compound	symmetry	case	functional	remark	result
Cd4 S1 Te3	Pmn2_1	antisite Te on the Cd sublattice	ML-r2SCAN+rVV10 with HSE06 band edges	further charges may be stable	acceptor ionization energy (0/1−) 1.35 eV
V2Ge4O11	P1	-	ML-r2SCAN+U	-	B0 79 GPa
Ba2 N8 Sb1 Sc1 Zr3	P-1	neutral vacant N site, at the N-rich extreme	ML-DFT (r2SCAN)	-	defect formation energy 1.63 eV
orthorhombic Ca2Al2O5(010)/cubic TiPtGe(110)	-	-	ML-r2SCAN+rVV10 with HSE06 band edges	-	barrier height for holes going from Ca2Al2O5 to TiPtGe -3.14 eV